{"formula": "MgBe3Te4", "sg": "Pmn2_1, No. 31", "xc": "ML-r2SCAN meta-GGA", "electronic part of the relative permittivity at the r²SCAN level": 6.4}
{"formula": "La3SbO6", "sg": "P1, No. 1", "xc": "ML-r2SCAN+U and HSE06", "optical dielectric constant": 4.0}
{"formula": "InPbSbS6", "sg": "P4_2nm, No. 102", "xc": "ML-r2SCAN meta-GGA", "optical dielectric constant": 9}
{"formula": "BaCd3S4", "sg": "P2/c, No. 13", "xc": "ML-r2SCAN and r2SCAN+rVV10", "optical dielectric constant": 5.8}
{"formula": "Hf2Ag4GeTe7", "sg": "I-42m, No. 121", "xc": "ML-r2SCAN and r2SCAN+rVV10", "optical dielectric constant": 10}
{"formula": "RbBr·H2O", "sg": "Pmma, No. 51", "xc": "ML-r2SCAN meta-GGA", "electronic part of the relative permittivity at the r²SCAN level": 2.4}
{"formula": "BaGa2Al2Se7", "sg": "Pmn21", "xc": "ML-r2SCAN meta-GGA", "electronic part of the relative permittivity at the r²SCAN level": 5.7}
{"formula": "Li3Ti6Al6AuO24", "sg": "P-4m2, No. 115", "xc": "ML-HSE06 hybrid DFT", "optical dielectric constant": 3.9}
{"formula": "BaInLaBiO6", "sg": "Pc, No. 7", "xc": "ML-HSE06, on the structure from r2SCANh", "electronic contribution to the relative permittivity at the HSE06 level": 5.1}
{"formula": "TlInTe2", "sg": "R3m, No. 160", "xc": "ML-r2SCAN meta-GGA", "electronic part of the relative permittivity at the r²SCAN level": 11}
{"formula": "Mg15CaS16", "sg": "P-42m, No. 111", "xc": "ML-r2SCAN meta-GGA", "electronic part of the relative permittivity at the r²SCAN level": 3.8}
{"formula": "K4Sc2IrF14", "sg": "P2, No. 3", "xc": "ML-HSE06 hybrid DFT", "optical dielectric constant": 2.1}
{"formula": "NiVO(PO4)2", "sg": "Pnma, No. 62", "xc": "ML-HSE06 hybrid DFT", "optical dielectric constant": 3.9}
{"formula": "Ag2ZnSiS4", "sg": "I-42m", "xc": "ML-r2SCAN meta-GGA", "electronic part of the relative permittivity at the r²SCAN level": 5.8}
{"formula": "LiVSe2", "sg": "C2, No. 5", "xc": "ML-r2SCAN and r2SCAN+rVV10", "optical dielectric constant": 11}
{"formula": "Li2SrO2", "sg": "P63/mmc", "xc": "ML-r2SCAN meta-GGA", "electronic part of the relative permittivity at the r²SCAN level": 3.2}
{"formula": "KV3O8", "sg": "P2_1/m, No. 11", "xc": "ML-r2SCAN meta-GGA", "electronic part of the relative permittivity at the r²SCAN level": 4.3}
{"formula": "Sr3Si6O12N2", "sg": "P-3, No. 147", "xc": "ML-HSE06 hybrid DFT", "optical dielectric constant": 2.8}
{"formula": "SiO", "sg": "Cmc2_1, No. 36", "xc": "ML-r2SCAN meta-GGA", "optical dielectric constant": 4.3}
{"formula": "KTlRe2O8", "sg": "P2_1, No. 4", "xc": "ML-r2SCAN meta-GGA", "optical dielectric constant": 3.0}
{"formula": "BeZn3O4", "sg": "Pm-3m, No. 221", "xc": "ML-r2SCAN meta-GGA", "electronic part of the relative permittivity at the r²SCAN level": 4.5}
{"formula": "Cd3Al2Si3O12", "sg": "P-1, No. 2", "xc": "ML-r2SCAN+U and HSE06", "optical dielectric constant": 3.2}
{"formula": "PbBiAl2O5F", "sg": "P42/m", "xc": "ML-r2SCAN meta-GGA", "optical dielectric constant": 4.0}
{"formula": "Al2VO3(AsO4)", "sg": "Cm, No. 8", "xc": "ML-HSE06 hybrid DFT", "optical dielectric constant": 3.4}
{"formula": "CdTe2Os2S4", "sg": "P2/c, No. 13", "xc": "ML-HSE06 hybrid DFT", "optical dielectric constant": 12}
{"formula": "Cs3SnF7", "sg": "P4/mbm, No. 127", "xc": "ML-r2SCAN meta-GGA", "optical dielectric constant": 2.2}
{"formula": "Cd5SeS4", "sg": "I-4", "xc": "ML-r2SCANh", "optical dielectric constant": 5.4}
{"formula": "KNaMnSi4O10", "sg": "P-1", "xc": "ML-HSE06 hybrid DFT", "optical dielectric constant": 2.4}
{"formula": "BiCd2O2(AsO4)", "sg": "Pbcn, No. 60", "xc": "ML-r2SCAN meta-GGA", "electronic part of the relative permittivity at the r²SCAN level": 4.1}
{"formula": "Ca3MgAlP5", "sg": "R3m, No. 160", "xc": "ML-r2SCAN and r2SCAN+rVV10", "optical dielectric constant": 8}
{"formula": "Y2Cu2O2TeS", "sg": "P4mm, No. 99", "xc": "ML-r2SCAN meta-GGA", "optical dielectric constant": 7.3}
{"formula": "paraelectric hexagonal YGaO3", "xc": "ML-r2SCAN meta-GGA", "optical dielectric constant": 3.9}